La2Gd2Pd2N (R3)
functional: ML-HSE
estimated band gap: 0.0 eV

orthorhombic Na5WO4N (Cmc2_1, #36), neutral nitrogen vacancy (V(N)), N-rich growth conditions
functional: ML-r²SCAN
defect formation enthalpy ΔH_f: 3.8 eV

V2Sb2Te5 (Pm)
functional: ML-r2SCAN+rVV10
estimated band gap: 0.0 eV

hexagonal HfRe4N8 (P6_3/mmc, #194)
functional: ML-r²SCAN
estimated band gap: 0.0 eV

Al0.125Ga0.875As0.875P0.125/GaAs0.4375P0.5625 on GaAs(001)
functional: ML-HSE06 with spin–orbit coupling
remark: this method failed a lab check
CBO (GaAs0.4375P0.5625 − Al0.125Ga0.875As0.875P0.125): 0.1 eV

bismuth(0001)–palladium silicide (10−11) (Fe2P type) interface
functional: ML-r2SCAN+rVV10
remark: this method failed a lab check
W_sep: 1.1 J m-2

amorphous Ga40Si23Sb21Ge16 oxide
functional: ML-r2SCAN with HSE06's shift
remark: a learned potential made the glass; this method failed a lab check
estimated Tauc band gap: 3.9 eV

amorphous Se68Ta32 oxide
functional: ML-HSE
remark: a learned potential made the glass
estimated electronic gap counting tail states: 4.2 eV

amorphous 79.5SiO2–12B2O3–8.4Na2O (mol%)
functional: ML-r²SCAN
remark: a learned potential made the glass
ε(0): 4.5

orthorhombic KNaTeS2 (Cmc2_1, #36)
functional: ML-r2SCAN+rVV10
heat of formation: -0.9 eV per atom

trigonal Mo2GeP4S2 (P-3m1, #164)
functional: ML-r2SCAN+rVV10
estimated band gap: 0.0 eV

ruthenium(10-10) contact to single-layer germanium monosulfide
functional: ML-r2SCAN+rVV10 with HSE06 band edges
remark: this method failed a lab check
E_c − E_F at the interface: 0.7 eV

tetragonal SrCaSe2 (P4/nmm, #129), vanadium-for-calcium substitution
functional: ML-DD-RSH-CAM
remark: further charges may be stable
ε(0/+1) − E_v: 1.2 eV

SrMnBi2 (I4/mmm), (110) surface
functional: ML-r²SCAN
E_surf: 0.6 J m-2

tetragonal Cu4HfSe4(001) surface (I-42m, #121)
functional: ML-r²SCAN
E_vac − E_VBM: 5.4 eV

platinum mononitride in contact with zirconia
functional: ML-r²SCAN
remark: a learned potential made the glass
unrelaxed W_ad: 1.9 J m-2